Surrogate-model predictions:

ML-r2SCAN predicts that BaPtAu<sub>2</sub> (space group No. 38) has a shear modulus of elasticity of 23.0 GPa.
ML-r2SCAN+rVV10 gives an Au(100) contact to monolayer WSe<sub>2</sub> an energy per unit area to separate the interface into unrelaxed slabs of 0.70 J/m^2.